# Estimates from a network trained on simulations for materials that may not exist (not simulated directly)

Q: What does ML-HSE06 give for Ce14GdHoH2O30 (space group P1) (remark: 4f levels left out)?
A: The predicted band gap Eg is 3.21 eV.

Task: estimate the ML-r2SCAN result for PbAl8Ti7O28 (lead aluminum titanium oxide) (space group P1).
Answer: electronic contribution to the dielectric constant from r2SCAN 3.86

Task: estimate the ML-HSE06 result for Na3CeMn4Br18 (sodium cerium manganese bromide) (space group P2_12_12_1).
Answer: predicted band gap Eg 0.48 eV

Task: estimate the ML-r2SCAN result for the Ni-Cu-Zn compound NiCu2Zn3 (space group P-3m1).
Answer: predicted band gap Eg 0.00 eV

Q: What does ML-r2SCAN give for Ga8SnGe7Te4Se4 (space group P-1)?
A: The formation energy per atom is -0.32 eV per atom.

Q: What does ML-r2SCAN+rVV10 give for Eu2Mn3Ni5Se6S4 (space group P4/m)?
A: The predicted band gap Eg is 0.00 eV.

Q: What does ML-HSE06, on the structure from r2SCAN+U give for RuAlTeO6 (space group Pc)?
A: The high-frequency dielectric constant ε∞ is 5.71.

Q: What does ML-r2SCAN with HSE06's shift give for non-crystalline PbWOx (Pb:W = 71:29) (remark: a learned potential made the glass; this method failed a lab check)?
A: The predicted Tauc optical gap is 3.41 eV.

Task: estimate the ML-r2SCAN+rVV10 result for amorphous Sc37Ge23Te20Se20 (remark: a learned potential made the glass).
Answer: Young's modulus E 51.3 GPa

Task: estimate the ML-HSE06 on a learned potential's paths result for vacancy-mediated O self-diffusion in CuCoO2 (copper cobalt oxide) (space group I2_13) (ion charge: -2, path: the easiest).
Answer: migration barrier 0.96 eV

Q: What does ML-r2SCAN give for Sr3Au2Ge4 (space group C2/m)?
A: The incompressibility is 58 GPa.

Q: What does ML-r2SCAN+rVV10 with HSE06 band edges give for a Ti3InN (100) [Pm-3m]/BaO (100) [Fm-3m] Schottky contact (remark: this method failed a lab check)?
A: The n-SBH is 0.00 eV.